Surrogate-model predictions

Task: estimate the ML-estimated HSE06 result for the N_P-K_i complex in zinc-blende GaP (space group F-43m).
Answer: Fermi-level-dependent binding energy at mid-gap 0.03 eV

Q: What does surrogate HSE06 give for a single Ge atom replacing Ga as a nearest neighbour of one C atom in place of a host Ga atom in zinc-blende GaAs?
A: The binding energy of the neutral pair is 0.48 eV.

Task: estimate the ML-estimated HSE06 result for the nearest-neighbour pair of Sn substituting for Hf and an extra Na atom between lattice sites in monoclinic HfO2.
Answer: binding energy, neutral complex from neutral partners 1.19 eV

Q: What does surrogate HSE06 give for Cd on Zr's site next to Ge on Zr's site in m-ZrO2?
A: The binding energy (positive if they attract) (Cd_Zr(-2) + Ge_Zr(0) → Cd_Zr–Ge_Zr(-2)) is 0.33 eV.

Q: What does estimated HSE06 give for P at a site normally held by Al directly beside a single F interstitial in zinc-blende AlAs?
A: The energy released by the reaction P_Al(+2) + F_i(-1) → P_Al–F_i(+1) is 1.1 eV.

Q: What does estimated HSE06 give for the F_O-Li_Y pair in bixbyite Y2O3?
A: The binding energy (Fermi level at the conduction band's bottom) is -0.04 eV.

Task: estimate the surrogate HSE06 result for Mn on Ga's site next to interstitial C in wurtzite GaN.
Answer: fixed-charge binding energy for Mn_Ga(-1) + C_i(0) → Mn_Ga–C_i(-1) 0.96 eV

Q: What does estimated HSE06 give for a nearest-neighbor pair of the In vacancy and Ga substituting for In in bixbyite In2O3 (space group Ia-3)?
A: The pair binding energy at total charge +1 is 0.46 eV.

Q: What does ML-HSE06 give for a nearest-neighbor pair of Be in place of one Mg atom and Be in place of one Mg atom in rock-salt MgO?
A: The energy gain upon Be_Mg(0) + Be_Mg(0) → Be_Mg–Be_Mg(0) is 0.38 eV.

Q: What does ML-estimated HSE06 give for the C_i-O_i complex in diamond-cubic Ge (space group Fd-3m)?
A: The binding energy, neutral complex from neutral partners is 1.26 eV.

Task: estimate the ML-estimated HSE06 result for the nearest-neighbour pair of the Mg_B substitutional defect and C at a site normally held by N in cubic BN.
Answer: binding energy of the +1 complex 1.26 eV

Task: estimate the ML-predicted HSE06 result for a beryllium interstitial beside substitutional sulfur on the oxygen sublattice in α-quartz SiO2 (space group P3221).
Answer: binding energy of the complex formed via S_O(0) + Be_i(0) → S_O–Be_i(0) 0.35 eV

Task: estimate the ML-predicted HSE06 result for a complex of a single Te atom replacing N and Ag substituting for Si at nearest-neighbour separation in β-Si3N4.
Answer: reaction energy gain for Ag_Si(0) + Te_N(+1) → Ag_Si–Te_N(+1) 2.81 eV

Q: What does ML-estimated HSE06 give for one N atom in place of a host C atom directly beside Si on the C sublattice in diamond?
A: The defect-pair binding energy for N_C(0) + Si_C(0) → N_C–Si_C(0) is 1 eV.

Task: estimate the surrogate HSE06 result for an Au_Si substitution next to substitutional beryllium on the silicon sublattice in diamond cubic Si (space group Fd-3m).
Answer: E_B (neutral) 1.84 eV

Task: estimate the ML-HSE06 result for an empty W lattice site adjacent to one Ga atom in place of a host W atom in 2H-WSe2.
Answer: binding energy for all-neutral constituents 1.14 eV